Estimates, from a fitted model

For each compound: ML-estimated melting point [kelvins]; ML-estimated polycrystalline bulk modulus [GPa]; ML-estimated formation enthalpy [eV per atom]
Yb3O4I: 2186, 90, -3.31
K2CoSi5O12: 1373, 56, -2.84
AlFe3I9: 707, 15, -0.51
BrF: 250, 10, -0.58
Ag2HgSnS4: 1104, 49, -0.30
OH3Cl: 294, 14, -0.95
Tl5Au6: 685, 66, -0.07
cubic K2MgGe5O12 (Ia-3d, #230): 1424, 90, -2.17